ML estimates for real and hypothetical materials (not calculations):

a NaSbO$_{3}$/CaHfO$_{3}$ heterostructure (substrate: Sr$_{0.5}$Pb$_{0.5}$TiO$_{3}$(001)) was studied in an ML model of a dielectric-dependent hybrid with spin–orbit coupling (remark: this method failed a lab check), where its electron barrier from NaSbO$_{3}$ into CaHfO$_{3}$ equals 3.90 eV. Within ML-r2SCAN+rVV10, Fm-3m Rb2PtCl6(110) on Fm-3m SrF2(111) (remark: this method failed a lab check) is found to have a separation work of 0.24 J m-2. Within ML-r2SCAN+U, Ir$_{2}$KO$_{9}$ReTi$_{2}$ (P4mm, No. 99) is found to have a formation energy from the elements of -2.02 eV/atom. Within ML-DFT (r2SCAN), one niobium and one chromium atom with their lattice sites swapped in Cr$_{2}$Nb$_{4}$Si$_{5}$ (Ibam, No. 72) (charge: 0) is found to have a formation energy of a close antisite pair of 0.61 eV.